Estimated by a model fitted to DFT

Task: estimate the estimated r2SCAN+rVV10 result for the Ta-terminated TaN(10−11) (tungsten carbide structure)/Ca(111) interface (remark: this method has passed no lab check, and failed one on pairs that react).
Answer: ideal work of separation 2.28 J/m2

Task: estimate the estimated r2SCAN+rVV10 result for I-42d ZnCN2(110) on Fd-3m Ge(110).
Answer: ideal work of separation 0.78 J/m2

Task: estimate the estimated r2SCAN+rVV10 result for B1 MgO(100)/cubic ZrOS(100).
Answer: ideal work of separation 1.44 J/m2

Q: What does estimated r2SCAN+rVV10 give for CsCl-type TiTc(100)/orthorhombic Nb$_2$C(201)?
A: The ideal work of separation is 5.95 J/m2.